Estimates, from a fitted model

Importantly, the ML-estimated lattice parameter a of LiEu2H3S (I4/mmm) is 3.834 Angstrom.
Importantly, the ML-estimated lattice parameter a of CRu (Fm-3m) is 3.839 Angstrom.
Importantly, the ML-estimated lattice parameter a of Cd3Mg2NaO8 (Fd-3m) is 9.25 Angstrom.